# Learned estimates of DFT results for possibly hypothetical materials

| formula | space group | theory | single-crystal elastic constant C33 [GPa] |
|---|---|---|---|
| Cu2AgZn2Ga2 | C2/m | ML-r2SCAN | 146 |
| La2Ru3B | R-3m | ML-r2SCAN | 210 |
| Ti2Ir2Ni | P6/mmm | ML-r2SCAN | 364 |
| YPd2Sb | Pmmn | ML-r²SCAN+rVV10 | 149 |
| SrCoGe | Pnma | ML-r2SCAN | 72 |
| Tl2Sn(IO3)6 | R-3 | ML-r2SCAN | 52 |
| Ca2NbCo3 | Cm | ML-r2SCAN | 103 |
| ScTiSi4 | P6/mmm | ML-r2SCAN | 202 |
| Ti2Nb3Al | P-3m1 | ML-r2SCAN | 229 |
| YRh | Cmcm | ML-r2SCAN | 150 |
| Ce3Ga12AgPt2 | P3m1 | ML-r2SCAN | 140 |
| RuRhPt6 | C2/m | ML-r2SCAN | 408 |